Learned estimates of DFT results for possibly hypothetical materials (not simulated directly):

| Crystal | Symmetry | Case | Functional | Remark | Result |
|---|---|---|---|---|---|
| P21/m V2O5(001) on Fm-3m CaF2(110) | - | - | ML-r²SCAN+rVV10 | this method failed a lab check | work per unit area to separate the interface into two free surfaces 0.24 J m⁻² |
| LaLiSi(10-14) surface | P63/mmc, No. 194 | - | ML-DFT (PBEsol) | - | surface energy σ 0.99 J m⁻² |
| InAs/In0.25Al0.25Ga0.5As0.6875Sb0.3125 on InP(001) | - | - | ML-HSE06 with spin–orbit coupling | this method failed a lab check | hole barrier from InAs into In0.25Al0.25Ga0.5As0.6875Sb0.3125 -0.07 eV |
| Dy2GeSe | C2/c | - | ML-DFT (r2SCAN) | - | electron-phonon resistivity at 300 K 33.3 μΩ-cm |
| Ca2CN2F2 | P-3m1, No. 164 | - | ML-DFT (r2SCAN) | - | static dielectric constant ε0 6.8 |
| TaLa2C2(10-14) surface | P-3m1, No. 164 | - | ML-DFT (r2SCAN) | - | WF 2.60 eV |
| La0.5Y0.5Al0.5Sc0.5O3/Ca0.5Pb0.5Hf0.75Ti0.25O3 on SrTiO3(001) | - | - | an ML model of a dielectric-dependent hybrid with spin–orbit coupling | this method failed a lab check | electron barrier from La0.5Y0.5Al0.5Sc0.5O3 into Ca0.5Pb0.5Hf0.75Ti0.25O3 -2.11 eV |
| HfB12(100)/Zr5Al3C(10-10) | - | - | ML-r²SCAN+rVV10 | this method failed a lab check | work per unit area to separate the interface into two free surfaces 3.99 J m⁻² |
| Cu2Ni2Ba3As4 | P-3m1, No. 164 | - | ML-hybrid DFT (HSE06) | - | estimated VBM–CBM gap 0.00 eV |
| Ga2GeSe | I-42d, No. 122 | selenium monovacancy (V_Se), optimal growth conditions for forming the defect | ML-r²SCAN+rVV10 with HSE06 band edges | further charges may be stable | formation energy (EF = Eg/2) 2.14 eV |
| InScO3 | Pnma, No. 62 | - | ML-r²SCANh | without LO-TO splitting | highest Γ-point phonon frequency 671 cm-1 |
| Li2TbYTe4 | P2/m | - | ML-r²SCAN+rVV10 | - | shear modulus of elasticity 23.4 GPa |
| Co2Si/diamond(110) metal-semiconductor junction | - | - | ML-r²SCAN with HSE06 band edges | this method failed a lab check | φBn 4.29 eV |
| Ca3IrC4 | C2/m | - | ML-DFT (r2SCAN) | - | shear modulus of elasticity 31.7 GPa |
| Ta4LiB5 | Cmcm, No. 63 | - | ML-DFT (r2SCAN) | - | formation energy -0.68 eV per atom |
| C4H8Li2N8O10 | P-1, No. 2 | - | ML-r²SCAN+rVV10 | - | formation energy -0.57 eV per atom |
| Ca2P2Se6(001) surface | P21/c, No. 14 | from the bulk band edges | ML-hybrid DFT (HSE06) | - | ionization potential (IP) 6.37 eV |
| Ag3Sb2Pd24Au21 | P-3, No. 147 | - | ML-DFT (r2SCAN) | - | shear modulus of elasticity 34.3 GPa |
| Pd25Ga2Al3La5 | P-3, No. 147 | - | ML-DFT (PBEsol) | - | bulk elastic modulus 141 GPa |
| La6Cu6O17 | P312 | - | ML-DFT (r2SCAN) | - | estimated VBM–CBM gap 0.00 eV |
| a-Te58Ge26Sb16 | - | - | ML-r²SCAN+D3 | a learned potential made the glass | energy of formation (E_form) 0.02 eV per atom |
| a-S82Te11As7 | - | - | ML-r²SCAN+D3 | a learned potential made the glass | estimated band gap excluding tail states 1.86 eV |
| Fm-3m SrF2(111) on Fm-3m K2SiF6(111) | - | - | ML-r²SCAN+rVV10 | this method failed a lab check | work per unit area to separate the interface into two free surfaces 0.26 J m⁻² |
| CoNa2Se2 | Cmc21, No. 36 | - | ML-r²SCAN+rVV10 | - | r2SCAN-BTE orientationally averaged lattice thermal conductivity at room temperature in the isotopically pure limit 1.50 W/m·K |
| Sc2O3(001) surface | Pbcn, No. 60 | from the bulk band edges | ML-hybrid DFT (HSE06) | - | ionization potential (IP) 7.41 eV |
| Lu2SnH9O9 | Pmn21 | - | ML-DFT (r2SCAN) | - | estimated VBM–CBM gap 2.36 eV |
| TaCr2 on CdTe(001) | - | - | ML-DFT (r2SCAN) | - | interfacial energy 1.24 J m⁻² |
| amorphous Sn40In38Si22 oxide | - | - | ML-r²SCAN+rVV10 | a learned potential made the glass | E-modulus 104 GPa |
| Ba3GeSe4 | I4/mmm, No. 139 | - | ML-DFT (r2SCAN) | - | estimated VBM–CBM gap 1.74 eV |
| ZnMg3O4 | Pm-3m, No. 221 | hydrogen at an interstitial site (H_i), optimal growth conditions for forming the defect | ML-r²SCAN with HSE06 band edges | further charges may be stable | formation energy (EF = Eg/2) 2.20 eV |
| YMnGeO5 | P-1 | (010) surface, from the bulk band edges | ML-hybrid DFT (HSE06) | - | ionization potential (IP) 7.35 eV |
| Ag2SiS3 | P21/c, No. 14 | - | ML-hybrid DFT (HSE06) | - | ε_inf 5.48 |